ML-r2SCAN shifted to the HSE06 gap gives tetragonal CaAc2F8 (space group P4/mbm, no. 127) a predicted onset above band gap of 0.361 eV.